Estimated by a model fitted to DFT

alpha-quartz SiO2 (space group P3221), F_i interstitial beside the silicon vacancy | ML-predicted HSE06 (remark: shallow levels aren't counted) | -3/-5 ionization level above the VBM 6.27 eV
β-Si3N4, nearest-neighbor pair of the nitrogen vacancy and yttrium replacing a silicon atom | ML-estimated HSE06 (remark: shallow levels aren't counted) | +2/0 charge-state transition energy above the VBM 1.26 eV
zinc-blende GaAs, P substituting for Ga in the first coordination shell of Mg on the Ga sublattice | ML-estimated HSE06 (remark: shallow levels aren't counted) | transition level for 0/-1 relative to the VBM 1.1 eV
polar orthorhombic HfO2, nearest-neighbor pair of interstitial beryllium and hafnium in place of one oxygen atom | estimated HSE06 (remark: shallow levels aren't counted) | transition level above valence band (+4/+2) 3.27 eV